Estimates, from a fitted model

# ML-estimated C_11 [GPa]
Mn3Ga2(SiO4)3, 292
LaBiO3, 139
Ni2N, 279
Ag1.4Mo3Sn5.6, 176
HfCoH2O4, 205
TaC0.94N0.06, 715
Cs3Pd4F11, 71
Mo3Sb5.9Te1.1, 180